Values estimated by a neural network for materials that may not exist (not calculations).

According to ML-r2SCAN+rVV10 with HSE06 band edges, F-43m ZnSe(110) on P42/mnm SnO2(110) has a hole barrier from the film into the substrate of 2.34 eV.
At the ML-r2SCAN+rVV10 with HSE06 band edges level, the orthorhombic Sr2Nb2O7(010)/tetragonal NiSi3P4(102) heterointerface shows a hole barrier from the film into the substrate of -3.43 eV.
At the ML-r2SCAN+rVV10 with HSE06 band edges level, the orthorhombic InGaN2(100) [wurtzite (11-20)]/cubic ZnGa2O4(100) heterointerface shows a hole barrier from the film into the substrate of 1.99 eV.
At the ML-r2SCAN+rVV10 with HSE06 band edges level, the half-Heusler YNiSb(100)/tetragonal CuGaS2(101) heterointerface shows a hole barrier from the film into the substrate of 1.09 eV.
At the ML-r2SCAN+rVV10 with HSE06 band edges level, Fm-3m PbSe(100) on Pmc21 AlInN2(110) [wurtzite (10-10)], fit 2 shows a hole barrier from the film into the substrate of 1.66 eV.
At the ML-r2SCAN+rVV10 with HSE06 band edges level, the antifluorite Li2O(111)/cubic GaAs(110) heterointerface shows a hole barrier from the film into the substrate of -0.56 eV.
According to ML-r2SCAN+rVV10 with HSE06 band edges, the hexagonal Nd2O3(0001)/cubic PrN(100) heterointerface (remark: 4f levels left out) has a hole barrier from the film into the substrate of -2.55 eV.
At the ML-r2SCAN+rVV10 with HSE06 band edges level, the trigonal MgCl2(0001)/rhombohedral YOF(01-12) heterointerface shows a hole barrier from the film into the substrate of -1.51 eV.
According to ML-r2SCAN+rVV10 with HSE06 band edges, I4/mmm Ca4Sb2O(001) on P-3m1 SrMg2Sb2(0001) has a hole barrier from the film into the substrate of -0.12 eV.
At the ML-r2SCAN+rVV10 with HSE06 band edges level, the tetragonal ZnCN2(110)/rhombohedral Al6Ge5(11-20) heterointerface shows a hole barrier from the film into the substrate of -2.62 eV.
According to ML-r2SCAN+rVV10 with HSE06 band edges, Cmc21 Si2N2O(110) on P4/nmm SmSF(001) (remark: 4f levels left out) has a hole barrier from the film into the substrate of -0.13 eV.
According to ML-r2SCAN+rVV10 with HSE06 band edges, the tetragonal Sr2TiO4(001)/cubic BaSnO3(110) heterointerface has a hole barrier from the film into the substrate of 1.62 eV.
According to ML-r2SCAN+rVV10 with HSE06 band edges, the loellingite FeAs2(010)/columbite CaNb2O6(100) heterointerface has a hole barrier from the film into the substrate of 0.41 eV.
According to ML-r2SCAN+rVV10 with HSE06 band edges, the cubic ScNiBi(110)/orthorhombic Si2N2O(110) heterointerface has a hole barrier from the film into the substrate of 3.22 eV.
At the ML-r2SCAN+rVV10 with HSE06 band edges level, the half-Heusler TmNiSb(110)/spinel MgSc2S4(110) heterointerface (remark: 4f levels left out) shows a hole barrier from the film into the substrate of 2.30 eV.
At the ML-r2SCAN+rVV10 with HSE06 band edges level, the orthorhombic CaB2O4(101)/orthorhombic FeSe2(010) heterointerface, fit 2 shows a hole barrier from the film into the substrate of -3.28 eV.